At the ML-r2SCAN+rVV10 level, cubic Ba4PTe3 [Pm-3m, #221] shows a spectral reflectance R(λ) at 550 nm of 19.0 %. At the ML-r²SCAN level, cubic PdCrMn4 [F-43m, #216] shows a spectral reflectance R(λ) at 550 nm of 51.9 %. At the ML-r²SCAN level, tetragonal Am2Mg2As2O [I4/mmm, #139] shows a spectral reflectance R(λ) at 550 nm of 29.7 %. At the ML-r2SCAN+rVV10 level, hexagonal Ti2BiP [P63/mmc, #194] shows a spectral reflectance R(λ) at 550 nm of 47.6 %. According to ML-r²SCAN, tetragonal Y4PdZn3 [P4/mmm, #123] has a spectral reflectance R(λ) at 550 nm of 46.9 %. At the ML-r²SCAN level, tetragonal CaFe2C2 [I4/mmm, #139] shows a spectral reflectance R(λ) at 550 nm of 42.8 %. According to ML-r²SCAN, hexagonal HoRu3B2 [P6/mmm, #191] has a spectral reflectance R(λ) at 550 nm of 45.7 %. At the ML-r2SCAN+rVV10 level, monoclinic La5Zn2Mo4Se3S8 [C2, #5] shows a spectral reflectance R(λ) at 550 nm of 36.3 %. At the ML-r²SCAN level, Al8In8Tc2Ag [P3m1] shows a spectral reflectance R(λ) at 550 nm of 63.4 %. At the ML-r²SCAN level, tetragonal Ni12Si5 [I4/m, #87] shows a spectral reflectance R(λ) at 550 nm of 54.0 %. At the ML-r²SCAN level, orthorhombic Sc6NiRh5 [Immm, #71] shows a spectral reflectance R(λ) at 550 nm of 40.8 %. At the ML-r²SCAN level, orthorhombic Y2NMn [Imm2, #44] shows a spectral reflectance R(λ) at 550 nm of 40.3 %. According to ML-r2SCAN+rVV10, orthorhombic Ga6SnBi2 [Amm2, #38] has a spectral reflectance R(λ) at 550 nm of 77.7 %. According to ML-r²SCAN, Ca2Ag12Ga5 [R-3m] has a spectral reflectance R(λ) at 550 nm of 75.7 %. According to ML-r²SCAN, Th2U2N7 [Fd-3m] has a spectral reflectance R(λ) at 550 nm of 28.8 %. According to ML-r²SCAN, tetragonal Nb5Ru4Pd [P4/mmm, #123] has a spectral reflectance R(λ) at 550 nm of 59.2 %. According to ML-r²SCAN, tetragonal Sr2ScAg2 [P4/mbm, #127] has a spectral reflectance R(λ) at 550 nm of 59.5 %. According to ML-r²SCAN, tetragonal ordered LaMg0.2Zn0.8 [P4/mmm, #123] has a spectral reflectance R(λ) at 550 nm of 61.4 %. According to ML-r²SCAN, monoclinic La2Pd6GaOs [C2/m, #12] has a spectral reflectance R(λ) at 550 nm of 54.0 %. At the ML-r²SCAN level, hexagonal Y3RhGa3Si2 [P-62m, #189] shows a spectral reflectance R(λ) at 550 nm of 50.2 %. At the ML-r²SCAN level, orthorhombic Y2Ni2Sn [Cmmm, #65] shows a spectral reflectance R(λ) at 550 nm of 51.2 %. At the ML-r²SCAN level, tetragonal FeIr3Pd4 [P4/mmm, #123] shows a spectral reflectance R(λ) at 550 nm of 74.0 %. At the ML-r²SCAN level, tetragonal Ca4LaPt5 [P4/mmm, #123] shows a spectral reflectance R(λ) at 550 nm of 64.8 %. According to ML-r²SCAN, YRh2Fe4 [P42/mnm] has a spectral reflectance R(λ) at 550 nm of 56.8 %. According to ML-r²SCAN, La2MgPt3Ge4 [P-4m2] has a spectral reflectance R(λ) at 550 nm of 44.5 %. At the ML-r²SCAN level, tetragonal Mg2Cu9Ga [P4/mmm, #123] shows a spectral reflectance R(λ) at 550 nm of 61.6 %. According to ML-r²SCAN, LaAuRe2P [I4mm] has a spectral reflectance R(λ) at 550 nm of 49.8 %. According to ML-r²SCAN, tetragonal Rh5GaZn4 [P4/mmm, #123] has a spectral reflectance R(λ) at 550 nm of 48.4 %. According to ML-r²SCAN, tetragonal YHf2Rh3 [P4/mmm, #123] has a spectral reflectance R(λ) at 550 nm of 41.4 %. At the ML-r2SCAN+rVV10 level, Gd2Bi4OsPd [P21/c] shows a spectral reflectance R(λ) at 550 nm of 52.0 %. According to ML-r²SCAN, tetragonal K4Ca5Si6P3Ir5N2 [I4mm, #107] has a spectral reflectance R(λ) at 550 nm of 32.7 %. According to ML-r²SCAN, tetragonal In2IrPt [P4/mmm, #123] has a spectral reflectance R(λ) at 550 nm of 48.8 %.